Re4TlNa2CsTe10 (No. 146), temperature: 300 by ML-r2SCAN+rVV10 => r2SCAN-BTE orientationally averaged lattice thermal conductivity at room temperature in the isotopically pure limit 0.263 W m⁻¹ K⁻¹
Pb17Ga3Y6Li(1 3 0) surface (No. 63) by ML-DFT (r2SCAN) => surface energy γ 0.53 J m-2
cubic YNiBi(110)/cubic HfRu(100) interface by ML-r2SCAN+rVV10 (remark: this method failed a lab check) => separation work 3.15 J m-2
a-Si0.68Y0.19La0.13O1.12N0.48 by ML-DFT (r2SCAN) (remark: a learned potential made the glass) => formation energy E_f -2.58 eV atom⁻¹
AlTiSrP3O12 (No. 2) by ML-DFT (r2SCAN) => modulus of elasticity in shear 59 GPa
CaHfGe2OsRh5 (No. 123) by ML-DFT (r2SCAN) => plasma frequency 3.39 eV
BiMn2Se4 (Cmcm) by ML-DFT (r2SCAN) => B_0 58 GPa
Bi2MnZr6(11-20) surface (No. 189) by ML-DFT (r2SCAN) => surface energy γ 1.34 J m-2
amorphous 63.9La2O3–21.3BaO–14.8HfO2 (mol%) by ML-r2SCAN+rVV10 (remark: a learned potential made the glass) => density (d) 6.33 g/cm³
Ag2Pd9Mn (No. 123) by ML-DFT (r2SCAN) => plasma frequency 5.20 eV
LaSc2Co3 (P4/mmm) by ML-DFT (r2SCAN) => plasma frequency 3.66 eV
solid solution of iodine in cobalt at a temperature of 800 K by ML-DFT (r2SCAN) => intergranular segregation free energy -1.25 eV
Cs16K7NaTl8F48 (Fm-3m) by ML-PBEsol+U => high-frequency dielectric constant 2.31
scandium dodecaboride–indium arsenide (100) interface by ML-r2SCAN with HSE06 band edges (remark: this method failed a lab check) => n-type Schottky barrier height -0.51 eV
ordered BeAg2SnTe0.5Se0.5S3 (No. 1) by ML-HSEsol => estimated VBM–CBM gap 1.75 eV
HfW2–silicon(100) interface, with Te segregated at the interface by ML-r2SCAN with HSE06 band edges (remark: this method failed a lab check) => n-type Schottky barrier height 0.26 eV